Compound & Symmetry & Theory & Modulus of rigidity (G) [GPa] \\
\hline
orthorhombic Mg$_6$Zn$_3$Fe$_4$Ir$_3$ & Cmcm & ML-DFT-r2SCAN & 46.7 \\
orthorhombic LaBiSe$_3$ & Pnma & ML-r²SCAN+rVV10 & 25.5 \\
hexagonal InO$_3$B$_2$ & P6/mmm & ML-r²SCAN+rVV10 & 28.5 \\
tetragonal Cr$_2$CoSi$_2$Ni$_9$Pd$_3$ & P4/mmm & ML-DFT-r2SCAN & 90 \\
orthorhombic Y$_2$NiGe$_3$ & Pmmn & ML-DFT-r2SCAN & 54 \\
rhombohedral TiYW$_2$O$_8$ & R3m & ML-r²SCAN+U & 72 \\
cubic Nb$_3$Co & Pm-3n & ML-DFT-r2SCAN & 89 \\
monoclinic NaBiTeS & Cm & ML-r²SCAN+rVV10 & 19.3 \\
tetragonal Ir$_{14}$Pd$_7$Se$_3$ & I4cm & ML-r²SCAN+rVV10 & 85 \\
Ca2Ta3Ni2H2Au2 & P3m1 & ML-DFT-r2SCAN & 44.3 \\
YNiAgSi2 & I-4m2 & ML-DFT-r2SCAN & 65 \\
Pb8Se5Te & I-4 & ML-r²SCAN+rVV10 & 16.5 \\